Rough figures, taken from calculations and perturbed at random.

We consider a fluorine-for-carbon substitution neighboring a silicon-on-carbon antisite (F_{C}–Si_{C}) in 4H-silicon carbide, for which the approximate DFT-r2SCAN metastable ε(3+/2+) − E_v is 0.7 eV.
The metastable ε(-/2-) − E_v that approximate DFT-r2SCAN assigns to B on Be's site next to Li on Be's site in wurtzite BeO (P63mc) is 6.24 eV.
For the metastable ε(-/2-) − E_v of a silicon-for-aluminum substitution neighboring a zinc-for-aluminum substitution (Si_{Al}–Zn_{Al}) in alpha-alumina, approximate DFT-HSE06 yields about 6.79 eV.
For reference, the approximate DFT-HSE06 metastable ε(2-/3-) − E_v for a scandium-for-titanium substitution neighboring a strontium monovacancy (Sc_{Ti}–V_{Sr}) in antiferrodistortive strontium titanate (remark: sensitive to the host's soft mode; the perfect host can distort, which the reference lacks) is 0.9 eV.
